# Surrogate-model predictions

Formula & Symmetry & Case & Functional & Surface energy per unit area [J/m2] \\
\hline
Gd$_2$Sc(0001) surface & P6/mmm, hexagonal & - & ML-DFT-r2SCAN & 1.07 \\
Sc$_4$Ga$_3$Si$_6$Ru$_3$(001) surface & P4$_1$2$_1$2, tetragonal & - & ML-DFT-r2SCAN & 1.58 \\
GaCdCuS$_3$(011) surface & C222$_1$, orthorhombic & - & ML-DFT-r2SCAN & 0.50 \\
SnCs$_2$Te$_4$(11$\bar{1}$) surface & C2/c, monoclinic & - & ML-r2SCAN+rVV10 & 0.22 \\
PtY$_2$As$_2$(121) surface & Immm, orthorhombic & - & ML-DFT-r2SCAN & 0.91 \\
Sn$_2$Mn$_3$GeO$_8$(20$\bar{1}$) surface & C2/m, monoclinic & - & ML-r2SCAN+rVV10 & 0.70 \\
Tl$_4$Te$_2$Se$_3$S(110) surface & P1, triclinic & - & ML-r2SCAN+rVV10 & 0.28 \\
Ir$_2$FeTi$_3$(100) surface & P4/mmm, tetragonal & - & ML-DFT-PBEsol & 2.60 \\
CdGe$_2$As$_2$(116) surface & I4$_1$/amd, tetragonal & - & ML-r2SCAN+rVV10 & 0.72 \\
HgMg$_3$Se$_4$(11$\bar{2}$0) surface & R3m, rhombohedral & - & ML-r2SCAN+rVV10 & 0.52 \\
Sr2AgSb & Fm-3m & (111) surface & ML-r2SCAN+rVV10 & 0.70 \\
HfPtGe & P-62m & (20-21) surface & ML-DFT-r2SCAN & 1.59 \\